# Learned estimates of DFT results for real and hypothetical materials (not calculations)

When the Ta4AlC2P (21-31) surface (space group P-6m2) is calculated with ML-RPBE, the adsorption energy of H by RPBE is -0.74 eV.

We ran ML-r2SCAN+rVV10 on the Bi2Se3 bilayer (remark: this method failed a lab check) and found that its work of separation is 0.287 J/m².

When LaScO3/KSb0.25Ta0.75O3, (001) orientation, at the in-plane lattice constant of LaYO3 is calculated with an ML model of a dielectric-dependent hybrid + SOC (remark: this method failed a lab check), the hole barrier from the first layer into the second is 0.02 eV.

We ran ML-r2SCAN+rVV10 with HSE06 band edges on PbBrF(001)/K2Se(111) and found that its valence offset (film less substrate) is -3.17 eV.

When Cs5K2Rb3Gd10S20 (space group Fmmm) (at 300 K) is calculated with ML-r2SCAN+rVV10, the isotopically pure lattice thermal conductivity is 1.86 W/(m K).

When In0.9375Al0.0625As/In0.375Al0.625As0.375Sb0.625 on In0.375Al0.625As(001) is calculated with ML-HSE06 + SOC (remark: this method failed a lab check), the hole barrier from the first layer into the second is -0.36 eV.

When Mg2Hf3O8 (space group R-3m) is calculated with ML-r2SCAN, the shear modulus is 51 GPa.

When CaMgTlAuO4 (space group P-4m2) is calculated with ML-r2SCAN, the shear modulus is 23.1 GPa.